Predictions of a model fitted to DFT for materials that may not exist

crystal & theory & remark & work of separation [J/m^2] \\
\hline
Ta (110)–VN (110) (rock salt structure) interface & ML-r²SCAN+rVV10 & this method failed a lab check & 4.6 \\
Sb (0001)–Ca-terminated CaZrO3 (010) (orthorhombic perovskite structure) interface & ML-r²SCAN+rVV10 & this method failed a lab check & 0.4 \\
Ni (111)–YAlO3 (001) (orthorhombic perovskite structure) interface & ML-r²SCAN+rVV10 & this method failed a lab check & 1.6 \\
CoAl(110) on KBr(001) (rock salt structure) & ML-r²SCAN+rVV10 & this method failed a lab check & 0.3 \\
CuZn(110) on Sc2O3(110) (bixbyite structure) & ML-r²SCAN+rVV10 & this method failed a lab check & 1.0 \\
Sb (0001)–ThO2 (111) (fluorite structure) interface & ML-r²SCAN+rVV10 & this method failed a lab check & 0.3 \\
Sb (0001)–Ni2Si (210) (Co2Si structure) interface & ML-r²SCAN+rVV10 & this method failed a lab check & 1.3 \\
Tl (0001)–HfO2 (101) (tetragonal zirconia structure) interface & ML-r²SCAN+rVV10 & this method failed a lab check & 0.5 \\
Ni (111)–Mo2N (100) (anti-anatase structure) interface & ML-r²SCAN+rVV10 & this method failed a lab check & 3.9 \\
Ir(111) on B-ended ZrB2(0001) (aluminium diboride structure) & ML-r²SCAN+rVV10 & this method failed a lab check & 5.0 \\
Co (0001)–CoSi2 (111) (fluorite structure) interface & ML-r²SCAN+rVV10 & this method failed a lab check & 3.9 \\
La(001) on Pt2Si(112) (ThH2 structure) & ML-r²SCAN+rVV10 & this method failed a lab check & 3.4 \\
Zr (0001)–LiCl (001) (rock salt structure) interface & ML-r²SCAN+rVV10 & this method failed a lab check & 0.5 \\
Zn (0001)–NaTaO3 (001) (orthorhombic perovskite structure) interface & ML-r²SCAN+rVV10 & this method failed a lab check & 0.5 \\
CuAu (101)–S-terminated Ti2SC (0001) (211 MAX structure) interface & ML-r²SCAN+rVV10 & this method failed a lab check & 1.6 \\
Zn (0001)–ReB2 (10−10) (rhenium diboride structure) interface & ML-r²SCAN+rVV10 & this method failed a lab check & 2.8 \\
Ir (001)–Nb-terminated Nb2AlC (0001) (211 MAX structure) interface & ML-r²SCAN+rVV10 & this method failed a lab check & 6.6 \\
Cu(001) on LiF(001) (rock salt structure) & ML-r²SCAN+rVV10 & this method failed a lab check & 0.4 \\
Pt (111)–W5Si3 (101) (W5Si3 structure) interface & ML-r²SCAN+rVV10 & this method failed a lab check & 4.8 \\
Cu3Au(111) on NbB(010) (CrB structure) & ML-r²SCAN+rVV10 & this method failed a lab check & 3.6 \\
W (110)–Sn-terminated CaSnO3 (010) (orthorhombic perovskite structure) interface & ML-r²SCAN+rVV10 & this method failed a lab check & 3.2 \\
La (111)–C-terminated Ti3AlC (001) (antiperovskite structure) interface & ML-r²SCAN+rVV10 & this method failed a lab check & 2.5 \\
Pt3Sn (111)–SrMoO4 (112) (scheelite structure) interface & ML-r²SCAN+rVV10 & this method failed a lab check & 0.7 \\
Rh (111)–ZrSi2 (001) (C49 structure) interface & ML-r²SCAN+rVV10 & this method failed a lab check & 4.8 \\